Read every value below as a machine-learned estimate of what the stated method would give, not as a calculation or measurement. Some random noise has been added.

Evaluating the Eb for neutral defects (> 0 is attractive) for the vacancy-silver pair (Va(Zn)–Ag(Zn)) in zinc telluride with ML-predicted HSE06 gives 0.03 eV.
Estimated binding energy (positive if they attract) (between neutral defects) for the Co_{In}–F_{i} complex in CuAu-I ordered InGaAs2 (chemically ordered alloy) (ML-predicted HSE06): 1.2 eV.
Our ML-predicted HSE06 estimate of the binding energy (positive if they attract) (between neutral defects) for a nearest-neighbor Na_Si–Te_O pair in zircon-type hafnium silicate is 6.7 eV.
For reference, the ML-predicted HSE06 binding energy (positive if they attract) (between neutral defects) for the complex formed by the chlorine interstitial and calcium substituting for aluminum in 2H-AlN is 1.7 eV.
With exchange and correlation described by ML-predicted HSE06, the complex binding energy (isolated defects minus complex) for neutral defects for Ru substituting for Zr neighboring Nb in an interstitial position in monoclinic ZrO2 (P2_1/c, monoclinic) is 6.48 eV.
The complex binding energy (neutral defects, positive means attraction) that ML-predicted HSE06 assigns to C on O's site next to interstitial Ru in ceria (CeO2) (Fm-3m) is about 3.3 eV.
This section concerns substitutional Hf on the W site adjacent to an adsorbed Zn atom in 1L-WS₂ (remark: all defects neutral), whose defect-pair binding energy in ML-predicted HSE06 is about 2.1 eV.
Here the binding energy (positive if they attract) (between neutral defects) for Co at an interstitial site paired with Nb at an interstitial site (Co_i–Nb_i) in monoclinic HfO2 (P21/c, no. 14) is given by ML-predicted HSE06 as 0.4 eV.
Next is a C–N defect pair (CSb–NSb) in GaSb, where ML-predicted HSE06 puts the binding energy (positive if they attract) (between neutral defects) at 0.3 eV.
Note that the ML-predicted HSE06 binding energy (positive if they attract) (between neutral defects) for a platinum interstitial defect adjacent to a substitutional silicon impurity at the oxygen site in α-tin monoxide is 1.8 eV.
Our ML-predicted HSE06 estimate of the binding energy of the complex (energy released on pairing) for neutral defects for a complex of a Cl atom occupying a N lattice site and interstitial Co in h-BN (P6₃/mmc) is about 3.55 eV.
Evaluating the pairing energy (energy released on pairing) for neutral defects for H on N's site next to interstitial B in wurtzite AlN (P63mc) with ML-predicted HSE06 gives about 2.8 eV.
